# Surrogate-model predictions for materials that may not exist (not calculations)

[ML-r2SCAN+rVV10 with HSE06 band edges] film of Fm-3m RbI(110) on R-3m CuInO2(11-20): valence band lineup (film measured from the substrate) = -1.27 eV
[ML-r2SCAN+rVV10 with HSE06 band edges] film of P63mc PbI2(0001) [4H polytype] on P-6m2 InSe(0001): valence band lineup (film measured from the substrate) = -0.92 eV